Output of a DFT surrogate for known or invented materials (not first-principles results):

With an ML model of the study of adsorption in HSE06+D4 (starting from r2SCAN+rVV10's structures), we obtain for the (1 3 0) face of Sr2Ru2BP2 in C2/m an energy change on hydrogen adsorption using the HSE06 hybrid functional with Grimme's D4 dispersion of -0.67 eV.